ML estimates for real and hypothetical materials

Crystal, Symmetry, Case, Theory, Remark, Formation energy with the Fermi level at midgap [eV]
Mg2GeSe4, Pnma, "lithium-for-magnesium substitution (Li_Mg), in the growth regime where the defect forms most readily", ML-r2SCAN with HSE06 band edges, further charges may be stable, 0.13